Estimates for ideal, clean interfaces

| Formula | Functional | Remark | Result |
|---|---|---|---|
| BaNiO₃ (101̄0) covered by Sr₃P₂O₈ (0001) | surrogate r²SCAN+rVV10 | - | work of separation per unit area 0.96 J m⁻² |
| Sr₂In₂O₅ (100) covered by V (110) | surrogate r²SCAN+rVV10 | this method failed a lab check: work of separation | work of separation per unit area 4.04 J m⁻² |
| Ta₂B (101) covered by NbAs (001) | surrogate r²SCAN+rVV10 | - | work of separation per unit area 4.47 J m⁻² |
| R-3m Sb2Te3(0001) on Pnnm RuSb2(010) | surrogate r²SCAN+rVV10 | - | work of separation per unit area 0.36 J m⁻² |
| SrCuAs (0001) covered by DyH₂ (111) | surrogate r²SCAN+rVV10 | this method failed a lab check: work of separation | work of separation per unit area 0.77 J m⁻² |
| trigonal La₂O₃ (011̄1) covered by Pt (100) | surrogate r²SCAN+rVV10 | this method failed a lab check: work of separation | work of separation per unit area 1.51 J m⁻² |
| MnPt (101) covered by Hf₃Si₂ (110) | surrogate r²SCAN+rVV10 | - | work of separation per unit area 3.78 J m⁻² |
| Ta₂AlC (0001) covered by CoGe (001) | surrogate r²SCAN+rVV10 | - | work of separation per unit area 4.56 J m⁻² |
| ScSi (111) covered by Pd (100) | surrogate r²SCAN+rVV10 | - | work of separation per unit area 4.29 J m⁻² |
| Ti₂AlC (0001) covered by Cu₃Al (100) | surrogate r²SCAN+rVV10 | - | work of separation per unit area 4.13 J m⁻² |
| FeAs₂ (010) covered by LiPb (101̄1) | surrogate r²SCAN+rVV10 | this method failed a lab check: work of separation | work of separation per unit area 1.18 J m⁻² |
| Pm-3m TaIr3(100) on Fm-3m Cu(111) | surrogate r²SCAN+rVV10 | - | work of separation per unit area 4.32 J m⁻² |
| ThOTe (001) covered by TaNi₂ (001) | surrogate r²SCAN+rVV10 | this method failed a lab check: work of separation | work of separation per unit area 1.29 J m⁻² |
| Ni (111) covered by Ni₂B (110) | surrogate r²SCAN+rVV10 | - | work of separation per unit area 4.15 J m⁻² |
| Ag₂O (110) covered by WC (101̄0) | surrogate r²SCAN+rVV10 | this method failed a lab check: work of separation | work of separation per unit area 1.48 J m⁻² |
| BaCu₂Se₂ (100) covered by GaAs (110) | surrogate r²SCAN+rVV10 | - | work of separation per unit area 1.17 J m⁻² |
| Pt₅Se₄ (001) covered by Nb₂B₃ (010) | surrogate r²SCAN+rVV10 | - | work of separation per unit area 3 J m⁻² |
| ZnAl₂O₄ (100) covered by CaGeN₂ (001) | surrogate r²SCAN+rVV10 | - | work of separation per unit area 3.35 J m⁻² |
| AlNbO₄ (001) covered by W₂C (101) | surrogate r²SCAN+rVV10 | this method failed a lab check: work of separation | work of separation per unit area 1.28 J m⁻² |
| La(111) on Li3PO4(110) (lithiophosphate structure) | surrogate r²SCAN+rVV10 | this method failed a lab check: a work of adhesion's change between two substrates | interface separation energy 0.71 J m⁻² |
| Sr₃P₂O₈ (0001) covered by KH (100) | surrogate r²SCAN+rVV10 | - | work of separation per unit area 0.46 J m⁻² |
| Fm-3m K2Te(110) on I-43m Li3NbO4(110) | surrogate r²SCAN+rVV10 | - | work of separation per unit area 0.52 J m⁻² |
| C2/m Nb2Se(001) on Im-3m Nb(100) | surrogate r²SCAN+rVV10 | - | work of separation per unit area 2.61 J m⁻² |
| RuO₂ (100) covered by HfRu (100) | surrogate r²SCAN+rVV10 | - | work of separation per unit area 5.28 J m⁻² |